Output of a DFT surrogate for known or invented materials (not calculations)

Cu3LaSe3 [R-3] was studied in ML-r²SCAN (remark: without LO-TO splitting), where its highest zone-center phonon equals 194 cm⁻¹.
Ca2SrO3 [Cmmm] was studied in ML-r²SCAN+U (remark: without LO-TO splitting), where its highest zone-center phonon equals 465 cm⁻¹.
BaCaO4 [C2] was studied in ML-r²SCANh (remark: without LO-TO splitting), where its highest zone-center phonon equals 923 cm⁻¹.
Cd3BaSe4 [P-4m2] was studied in ML-r²SCAN+rVV10 (remark: without LO-TO splitting), where its highest zone-center phonon equals 201 cm⁻¹.